Surrogate-model predictions

compound	functional	remark	result
P-AuBr(001) on a cubic RbGeI3(100) substrate	ML-predicted r2SCAN+rVV10	-	work of interfacial separation 0.15 J/m^2
cubic InAs(100) on a tetragonal CaHCl(001) substrate	ML-predicted r2SCAN+rVV10	-	work of interfacial separation 0.21 J/m^2
Fm-3m Ag(111) on Pnma Co2Si(001)	ML-predicted r2SCAN+rVV10	-	work of interfacial separation 2.5 J/m^2
face-centered cubic Ni(111) on a rhombohedral Ba2BiSbO6(11-20) substrate	ML-predicted r2SCAN+rVV10	this method failed a lab check: work of separation	work of interfacial separation 1.7 J/m^2
Cu3Au(111) on a MoC(10−11) substrate	ML-predicted r2SCAN+rVV10	this method has passed no lab check, and failed one on pairs that react	work of separation (WoS) 3 J/m^2
trigonal BaMg2Bi2(0001) on a PbFCl-type NdOCl(001) substrate	ML-predicted r2SCAN+rVV10	-	work of interfacial separation 0.35 J/m^2
hexagonal NiAs(10-11) on a tetragonal Y2BiO2(103) substrate	ML-predicted r2SCAN+rVV10	-	work of interfacial separation 1.39 J/m^2
tetragonal ZrAl3(001) on a tetragonal WB(001) substrate	ML-predicted r2SCAN+rVV10	-	work of interfacial separation 3.58 J/m^2
P63/mmc Tm(0001) on R-3 SbI3(0001)	ML-predicted r2SCAN+rVV10	this method failed a lab check: work of separation	work of interfacial separation 2.02 J/m^2
Sc(0001) on a TaN-ended tungsten carbide-type TaN(10−11) substrate	ML-predicted r2SCAN+rVV10	this method has passed no lab check, and failed one on pairs that react	work of separation (WoS) 4.17 J/m^2
bcc Cr(111) on a cubic Nb3Pt(111) substrate	ML-predicted r2SCAN+rVV10	-	work of interfacial separation 4.43 J/m^2
cubic Yb(111) on a trigonal HfS2(0001) substrate	ML-predicted r2SCAN+rVV10	this method failed a lab check: work of separation	work of interfacial separation 1.8 J/m^2